# Output of a DFT surrogate for known or invented materials

## bilayer MgGa2Se4
ML-r²SCAN+rVV10 results
remark: this method failed a lab check
work of separation: 0.25 J/m²

## Rb2TaNiTe4 in Fddd, (011) surface
ML-r2SCAN results
ionization energy: 3.8 eV

## ordered Mg₀.₂Cd₀.₈O in I4/mmm
ML-r2SCAN results
hole mass: 1.1 m_e

## GdGaO₃ (100) [Pnma]/Si (100) [Fd-3m] heterojunction, fit 4
ML-r²SCAN+rVV10 with HSE06 band edges results
remark: 4f levels left out
valence offset (film less substrate): -3.9 eV